Within ML-r²SCAN, the (20-25) surface of Ag6Al7 in R-3m is found to have a work function of 4.30 eV. the potassium silver aluminum phosphide K₂AgAlP₂ in P2₁/c (temperature: 300) was studied in ML-r2SCAN+rVV10, where its mean lattice thermal conductivity with one isotope of each element at 300 K by the Boltzmann equation in r2SCAN equals 1.36 W/(m K). Within ML-r²SCAN, RhTl₃ intermetallic in Cmce is found to have a phonon-limited resistivity at 300 K of 67 μΩ cm. K2Cr2TiS6 in C2/m was studied in ML-HSE, where its estimated band gap equals 1.95 eV. CeCd₃P₂Se₂ in R3m was studied in ML-r²SCAN, where its electronic permittivity by r2SCAN equals 10.0. Within ML-r²SCAN, amorphous (Al₂O₃)₀.₆₂₂(SiO₂)₀.₂₁₈(GeO₂)₀.₁₀₁(Nb₂O₅)₀.₀₅₉ (remark: a learned potential made the glass) is found to have a static dielectric constant of 8.6. A neutral vacant In site (Va(In)) in Sc₅Mg₂In₄ intermetallic in Pbam (at the In-rich extreme) was studied in ML-r²SCAN, where its formation energy equals 2.27 eV. N at the O position (N(O)) in strontium indium oxide Sr₃In₂O₆ in I4/mmm was studied in ML-r2SCAN with HSE06 band edges (remark: further charges may be stable), where its transition level above valence band (+1/0) equals 0.62 eV. Within ML-r2SCAN+rVV10 with HSE06 band edges, a film of hexagonal PbI₂(0001) [4H polytype] on hexagonal ZnO(101̄0) is found to have a valence offset (film less substrate) of -0.05 eV. Pb2SnF8 in C2/m was studied in ML-r2SCANh, where its electronic permittivity equals 2.66. Within ML-r2SCAN+rVV10 with HSE06 band edges, 1L ZrNCl in contact with NbC(100) (remark: this method failed a lab check) is found to have an electron barrier of 0.06 eV. Sc5CuGa4 in P4/mmm was studied in ML-r²SCAN, where its estimated band gap equals 0.00 eV. calcium hafnium oxide(410) surface in Pnma (from the bulk band edges) was studied in ML-r²SCAN, where its ionization energy equals 6.54 eV. Within ML-r2SCAN with HSE06 band edges, ZrGa/6H-SiC(0001) (remark: this method failed a lab check) is found to have an electron barrier of 0.83 eV. The (100) surface of SrMn7O8 in P21 (from the bulk band edges) was studied in ML-r2SCAN+U, where its ionization energy equals 3.90 eV. Pm-3m LaCd(110) on Pnma SrHfO3(001), fit 4 was studied in ML-r2SCAN+rVV10 with HSE06 band edges (remark: this method failed a lab check), where its electron barrier equals 1.09 eV.